A fitted model's guesses for known or invented materials (not first-principles results)

ML-r²SCAN run on CaMg4Sr3Ti2Zr in P1 finished: cohesive energy with SOC = 2.6 eV per atom
ML-r²SCAN run on YbPdAs in P-62m finished: cohesive energy with SOC = 4.2 eV per atom
ML-r²SCAN run on Ba2La4O18Ru3Sn2Sr in P3m1 finished: cohesive energy with SOC = 5.8 eV per atom
ML-r2SCAN+rVV10 run on Br8Li3SrTl3 in Fdd2 finished: cohesive energy with SOC = 3.0 eV per atom